Surrogate-model predictions

Formula & Space group & Case & Functional & Remark & Result \\
\hline
monoclinic HfO2 & P21/c & P on Hf's site next to Y on Hf's site & ML-HSE06 & - & Eb (positive means attraction) for neutral pair from neutral constituents 4.37 eV \\
3C-carborundum & F-43m, cubic & (I_C–O_C) defect complex & ML-estimated HSE06 & shallow levels aren't counted & transition level ε(+3/+2) measured from the VBM 1.4 eV \\